| Crystal | Symmetry | Method | Bulk modulus [GPa] |
|---|---|---|---|
| monoclinic Mn₃Ni₉Cd₈Mg | Pm | ML-DFT-r2SCAN | 109 |
| rhombohedral Zr₃O₂ | R-3c | ML-DFT-r2SCAN | 190 |
| orthorhombic Y₄ZrInSbPd₁₆ | Amm2 | ML-DFT-r2SCAN | 139 |
| tetragonal Ba₃Sn₂ | I4/mmm | ML-r2SCAN+rVV10 | 25 |